Estimates for ideal, clean interfaces

Ti2AlN(0001) [P63/mmc]/ZrO2(111) [Fm-3m] interface by ML-r2SCAN+rVV10 (remark: this method failed a lab check: work of separation) → work of separation (WoS) 2.5 J m-2
MoO2(100) [P21/c]/CuInS2(103) [I-42d] interface by ML-r2SCAN+rVV10 (remark: this method failed a lab check: work of separation) → work of separation (WoS) 1.2 J m-2
MgPd(111) [Pm-3m]/ZnF2(100) [P42/mnm] interface by ML-r2SCAN+rVV10 (remark: this method failed a lab check: work of separation) → work of separation (WoS) 1.3 J m-2
Ta2GaC(0001) [P63/mmc]/V2Se9(110) [C2/c] interface by ML-r2SCAN+rVV10 (remark: this method failed a lab check: work of separation) → work of separation (WoS) 3.2 J m-2
NbIr(110) [P4/mmm]/MoB(001) [I41/amd] interface by ML-r2SCAN+rVV10 → work of separation (WoS) 5.4 J m-2
Ti2C(100) [Fd-3m]/TaRu(101) [P4/mmm] interface by ML-r2SCAN+rVV10 → work of separation (WoS) 4 J m-2
TiB(001) [Pnma]/GaTe(20-1) [C2/m] interface by ML-r2SCAN+rVV10 (remark: this method failed a lab check: work of separation) → work of separation (WoS) 1 J m-2
W(111) [Pm-3n]/CoGe(110) [C2/m] interface by ML-r2SCAN+rVV10 → work of separation (WoS) 5.3 J m-2
Na(110) [Im-3m]/FeSn(0001) [P6/mmm] interface by ML-r2SCAN+rVV10 → work of separation (WoS) 1.3 J m-2
YbIn(111) [Pm-3m]/Ru(0001) [P63/mmc] interface by ML-r2SCAN+rVV10 → work of separation (WoS) 3 J m-2
Si3N4(10-10) [P63/m]/La2O2S(01-11) [P-3m1] interface by ML-r2SCAN+rVV10 → work of separation (WoS) 1.5 J m-2
Pm-3m BaNbO3(110) on R-3m Sr2NI(10-14) by ML-r2SCAN+rVV10 (remark: this method failed a lab check: work of separation) → work of separation (WoS) 0.7 J m-2
OsAl2(101) [I4/mmm]/RuTe2(110) [Pa-3] interface by ML-r2SCAN+rVV10 → work of separation (WoS) 2.3 J m-2
HfB2(10-11) [P6/mmm]/Ti3Al(20-21) [P63/mmc] interface by ML-r2SCAN+rVV10 → work of separation (WoS) 4 J m-2
Y5Si3(10-10) [P63/mcm]/Ni3Ge(110) [Pm-3m] interface by ML-r2SCAN+rVV10 → work of separation (WoS) 4.2 J m-2
Pt2B(0001) [P63/mmc]/Cu2SnTe3(101) [Imm2] interface by ML-r2SCAN+rVV10 → work of separation (WoS) 1.9 J m-2
Co2MnGa(110) [Fm-3m]/Nb(100) [Im-3m] interface by ML-r2SCAN+rVV10 → work of separation (WoS) 4.2 J m-2
LaNi2(100) [Fd-3m]/MgSc2S4(100) [Fd-3m] interface by ML-r2SCAN+rVV10 (remark: this method failed a lab check: work of separation) → work of separation (WoS) 2 J m-2
NaBiO3(0001) [R-3]/K2SO4(100) [Pnma] interface by ML-r2SCAN+rVV10 → work of separation (WoS) 0.6 J m-2
TiSe2(0001) [P-3m1]/BeSe(110) [F-43m] interface by ML-r2SCAN+rVV10 (remark: this method failed a lab check: work of separation) → work of separation (WoS) 0.2 J m-2
Pd3S(111) [Cmcm]/NaF(100) [Fm-3m] interface by ML-r2SCAN+rVV10 (remark: this method failed a lab check: work of separation) → work of separation (WoS) 0.6 J m-2
Ru7B3(10-10) [P63mc]/Cu3Al(100) [Pmmn] interface by ML-r2SCAN+rVV10 → work of separation (WoS) 3.9 J m-2
GaSb(110) [F-43m]/HfSe3(001) [P21/m] interface by ML-r2SCAN+rVV10 → work of separation (WoS) 0.2 J m-2
ZnSiO3(100) [C2/c]/WS2(0001) [P63/mmc] interface by ML-r2SCAN+rVV10 → work of separation (WoS) 0.4 J m-2